{"formula": "amorphous Sb11Ge7Te82", "xc": "ML-r²SCAN+rVV10", "remark": "a learned potential made the glass", "Young's modulus [GPa]": 20}